Machine-learning estimates, not calculations

formula; symmetry; system; theory; remark; result
ceria (CeO₂); -; pair made of Li at an interstitial site and a C dopant on an O site; estimated HSE06; -; binding energy (isolated defects minus complex) for C_O′ + Liᵢ• -> (C_O–Liᵢ)× 0.45 eV
GeO2; P3121; Co migration by the interstitial mechanism, α-quartz, charge +1; ML-estimated HSE06; -; migration barrier 0.34 eV
zinc-blende BAs; -; diffusion of B-site Ge via B vacancies, q = -1; estimated r2SCAN; -; migration barrier 3.64 eV
MgO (magnesium oxide); -; pair made of a Sn dopant on a Mg site and an Ag dopant on a Mg site; surrogate HSE06; -; binding energy (isolated defects minus complex) for neutral pair from neutral constituents 2.75 eV
zinc-blende GaAs; F-43m; F on As's site next to Ga on As's site; ML-predicted HSE06; -; binding energy (isolated defects minus complex) for F_As•• + Ga_As′ -> (F_As–Ga_As)• 0.94 eV
bixbyite In₂O₃; -; Ag hopping between interstitial positions, q = +2; ML-HSE06; -; migration barrier 0.82 eV
fluorite CaF₂; -; pair made of Cu at an interstitial site and an In dopant on a Ca site; ML-predicted HSE06; shallow levels aren't counted; transition level ε(0/+2) measured from the VBM 6.89 eV
alpha-quartz SiO2; P3221; interstitial F next to interstitial O; ML-HSE06; -; binding energy (isolated defects minus complex) for Fᵢ′ + Oᵢ× -> (Fᵢ–Oᵢ)′ 0.91 eV
monoclinic InGaZnO₄ (indium gallium zinc oxide); P2/m, no. 10; pair made of a Mg dopant on an In site and a Ga antisite on the Zn site, ordered alloy; surrogate HSE06; -; binding energy (isolated defects minus complex) for Ga_Zn• + Mg_In× -> (Ga_Zn–Mg_In)• 0.02 eV
ZnTe (zinc telluride); -; diffusion of Te-site Se via Te vacancies, q = 0; surrogate r2SCAN; -; migration barrier 2.05 eV
wurtzite BeO; -; S hopping between interstitial positions, q = 0; ML-estimated r2SCAN; -; migration barrier 1.48 eV
GaN (gallium nitride); -; pair made of vanadium at an interstitial site and Fe at an interstitial site; ML-predicted HSE06; shallow levels aren't counted; transition level ε(+4/+5) measured from the VBM 0.09 eV